# Surrogate-model predictions for materials that may not exist (not calculations)

At the ML-r²SCAN level, InRhBa₃ (space group C2/m, monoclinic) shows a bulk modulus (K) of 17 GPa.